Rh2Ag2Ga [C2/m] | ML-r2SCAN meta-GGA | ε2 at 1.5 eV excluding the intraband (Drude) term: 28
LaAlH6 [R-3m, no. 166] | ML-r2SCAN meta-GGA | mean atomic volume: 9.8 A^3/atom
C2H5N3NaO4AsS [P-1] | ML-r²SCAN+rVV10 shifted to the HSE06 gap | direct absorption edge (α = 10 μm⁻¹): 5.2 eV
Mg2BeTe3 [Cc, no. 9], (33-1) surface plane, from the bulk band edges | ML-HSE06 hybrid DFT | electron affinity: 2.9 eV
FrAgF4 [Immm, no. 71] | ML-r2SCAN meta-GGA | average LO phonon energy: 20 meV
Ba2Mg2Sb2O [P63/mmc, no. 194] | ML-r²SCAN+rVV10 | transverse wave speed cT: 2.5 km s⁻¹
K3(AsF6)F2 [C222, no. 21] | ML-HSE06 hybrid DFT | refractive index (RI): 1.36
Tl2LaCeS4 [P2/m, no. 10] | ML-r²SCAN + SOC | linear spin-splitting coefficient of the conduction band: 0.000 eV Å
Mg2Cd3TeS4 [I-4m2, no. 119], (001) surface plane, from the bulk band edges | ML-HSE06 hybrid DFT | electron affinity: 4.1 eV
Ni10Bi5Te6O4 [I4/mmm, no. 139] | ML-r²SCAN+rVV10 | T_lum (film thickness 10 nm): 29 %
CaLa5Si3 [P63/mcm, no. 193] | ML-r2SCAN meta-GGA | absorption cross section per unit volume of a small sphere in water from 400 to 700 nm: 15 μm²/μm³
Fe2Pt8P [P4/mmm, no. 123] | ML-r2SCAN meta-GGA | atomization energy per atom: 5.6 eV/atom
Ni6WO9 [R-3, no. 148] | ML-r²SCAN+U | energy offset ΔE to the next same-spin valence band: 0.00 eV
NbScGe2 [R-3m] | ML-r2SCAN meta-GGA | ε2 at 2 eV excluding the intraband (Drude) term: 18
La6In3Ga14Ag [Pmna, no. 53] | ML-r2SCAN meta-GGA | ε2 at 1 eV excluding the intraband (Drude) term: 41
Fm-3m Pt(100) on F-43m GaP(100) | ML-r²SCAN+rVV10 with HSE06 band edges (remark: this method failed a lab check) | p-type barrier height: 0.6 eV